Compound, Space group, Method, Shear modulus G [GPa]
NbZr3Si4, Pm, ML-DFT-r2SCAN, 97
Sc6Pt5Ir, Cmmm, ML-DFT-r2SCAN, 43.2
Zn3H2Si4, P-3m1, ML-DFT-r2SCAN, 25.1
SrAu3Ga2, C2/m, ML-DFT-r2SCAN, 22.6
Y2Fe5GaB2, P4/mbm, ML-DFT-r2SCAN, 54
Ti3Se2S4, Cm, ML-DFT-r2SCAN, 21.9
Pu2ZnFe5CuO14, Cmmm, ML-r2SCAN+rVV10, 72
Pt4Ag2C, P-1, ML-DFT-r2SCAN, 50